Approximate values: calculated results with some random noise added.

Question: For C on O's site next to interstitial Cu in α-Al2O3 (R-3c) (remark: a level of C_O–Cu_i may be missing), what is the metastable transition level below conduction band (+2/+1) in approximate HSE06? Answer: about 5.9 eV.
System: interstitial Br (Br<sub>i</sub>) diffusion in tungsten(IV) selenide (P6<sub>3</sub>/mmc, No. 194, bulk 2H, singly negative) (remark: r2SCAN's barrier changed by -0.36 eV from the smaller supercell to the larger, so it may not be converged in the cell's size); functional: approximate HSE06; migration barrier (within the (0 0 1) plane): about 2.0 eV.
Within the approximate r2SCAN approximation, the migration barrier (within the (0 0 1) plane) for B migration by the interstitial mechanism in TaN (P-6m2, WC-type) takes the value 0.6 eV.
Question: For interstitial Ru (Ru<sub>i</sub>) diffusion in carbon (Fd-3m, No. 227, diamond-cubic, net charge 0, unpaired electrons: 2) (remark: If the spin changes on the way, to 0 unpaired electrons, the barrier in r2SCAN could be as low as 4.01 eV; If the spin changes on the way, to 0 unpaired electrons, the barrier in HSE06 could be as low as 3.85 eV), what is the migration barrier (in all three dimensions) in approximate HSE06? Answer: 4.36 eV.
Note that the approximate HSE06 + SOC electron barrier from the first layer into the second for Al<sub>0.1875</sub>Ga<sub>0.8125</sub>As<sub>0.125</sub>Sb<sub>0.875</sub>/GaAsSb (Sb fraction 0.9375) (substrate: InAs(001)) is 0.05 eV.
This section concerns the Li<sub>i</sub>–Al<sub>Ga</sub> pair in gallium(III) nitride, whose binding energy (positive if they attract) (between neutral defects) in approximate HSE06 is about -0.38 eV.
Entry for sample 4 of the Si/amorphous Ti<sub>0.50</sub>Si<sub>0.50</sub> junction with Si replaced by As at site 1 of the film (neighbour shell of 1 Ti and 3 Si): approximate HSE06 (VASP, unrelaxed, datasets: semicore, k points: 2) segregation energy from the bulk = -1.1 eV.
For Ge on La's site next to interstitial H in hexagonal La2O3 (P-3m1) (remark: the host may rearrange around Ge_La–H_i(0)), we find the approximate HSE06 binding energy (positive if they attract) (between neutral defects) to be about 2.79 eV.
The approximate r²SCAN (VASP, unrelaxed) prediction for the segregation energy from the bulk of an amorphous Ti<sub>0.50</sub>(Si,Ge)0.50 contact to Si<sub>0.5</sub>Ge<sub>0.5</sub> with As replacing Ge at film site 3 (neighbors: 1 Ti + 3 Si, sample 7) is about -1.2 eV.
Approximate HSE06 | Nb on Hf's site next to a vacancy of O in monoclinic HfO2 (P21/c) | transition level below conduction band (-1/-2) | about 0.24 eV
Evaluating the electron barrier from the lower sheet into the upper for MoTeSe on GeSe with approximate r²SCAN+rVV10 with HSE06 band edges gives about -1.34 eV.
For reference, the approximate HSE06 binding energy (positive if they attract) (between neutral defects) for Al on Hf's site next to N on O's site in HfZrO4 (Pc, an ordered alloy) is about 1.5 eV.
In the case of diffusion of Nb-site Ge via Nb vacancies in niobium metal, the activation energy of diffusion from approximate r2SCAN is 3.21 eV.
For Co<sub>2</sub>Si deposited on BeTe(001) (remark: this method failed a lab check: a barrier's change between two contacts on one III–V crystal; this method failed a lab check: a barrier's change between two nitrides or other such compounds on Si or Ge), the hole barrier at the approximate r²SCAN with HSE06 band edges level of theory is about 0.27 eV.
For the Y<sub>Zr</sub>–Sr<sub>Hf</sub> pair in ordered Hf<sub>0.5</sub>Zr<sub>0.5</sub>O<sub>2</sub> (Pc, No. 7, an ordered alloy), the metastable transition level above valence band (-2/-3) expected from approximate HSE06 is 1.45 eV.
This section concerns the MoB(112)/Mg(0001) interface, whose work of separation in approximate r²SCAN+rVV10 is 1.44 J/m².
